Surrogate-model predictions

Y3RhAg2Sn3 in P-62m, #189; ML-r2SCAN; elastic constant (C13) 69 GPa
Sr2NbIn9 in I4/mcm, #140; ML-r2SCAN; elastic constant (C13) 32 GPa
P6H6Cl2FeN2S2 in C2/c, #15; ML-r²SCAN+rVV10; elastic constant (C13) 11 GPa
LiCa2AlSi2 in P21/m, #11; ML-r2SCAN; elastic constant (C13) 23 GPa
Zr2ReSi3 in Fmmm; ML-r2SCAN; elastic constant (C13) 103 GPa
YCsPt4Ga4 in P4/mbm, #127; ML-r2SCAN; elastic constant (C13) 49 GPa
MgPtAg2 in P-3m1, #164; ML-r2SCAN; elastic constant (C13) 73 GPa
Co4RhIr in P4/mmm, #123; ML-r2SCAN; elastic constant (C13) 183 GPa
K4Au6S5 in P31m, #157; ML-r²SCAN+rVV10 and r²SCAN; elastic constant (C13) 14 GPa
Tc4Os8S3O21 in P42/mnm, #136; ML-r²SCAN+U; elastic constant (C13) 173 GPa
CoMnWO6 in R3, #146; ML-r²SCAN+U; elastic constant (C13) 102 GPa
C6H6NCuO3Se in P21/c; ML-r²SCAN+rVV10; elastic constant (C13) 14 GPa